Estimated by a model fitted to DFT

Within ML-r²SCAN+rVV10, R-3m Pt2Te3(0001) on Pm-3m ScAl3(111) is found to have a separation work of 1 J/m^2.